At the ML-r²SCAN level, HfTaCN (P4/mmm) shows a bulk modulus of 309 GPa.
At the ML-r²SCAN level, Sn₂InBa (Cmcm) shows a bulk modulus of 36.5 GPa.